None of the values below was calculated or measured; each is a machine-learned estimate of what the named method would yield. Some random noise has been added.

For a system consisting of substitutional Be on the Si site at the buried interface of Ti3Pt5-covered Si(110) (remark: an idealized interface), the ML-r2SCAN interface segregation energy is -2.3 eV.
ML-HSE06 binding energy for P at a site normally held by C and one Zr atom in place of a host Si atom on neighbouring sites in 4H-SiC (remark: all defects neutral): about 0.3 eV.
The ML-r2SCAN prediction for the bulk-to-interface segregation energy of an interstitial Li atom located at the Ge(110)/Y3Si5 (AlB2 type with ordered vacancies) boundary (remark: an idealized interface) is -1.1 eV.
The entry for a defect pair in SiGe, ordered as zinc blende (the real alloy is random) with the Cr_i defect next to Mn substituting for Ge records the ML-HSE06 binding energy (separated minus paired, all defects neutral) as about 2.8 eV.
The binding energy (drop in energy from two distant neutral defects to one neutral pair) that ML-HSE06 assigns to the nearest-neighbour configuration of the Sn-on-In substitution and an interstitial Na atom in zinc-blende InP is 0.2 eV.
Our ML-r2SCAN estimate of the energy of segregation (dopant at the optimal interface site minus dopant in the semiconductor) for a single Sb atom replacing Si at the plane of contact between VGe2 and Si(111) (remark: an idealized interface) is -0.5 eV.
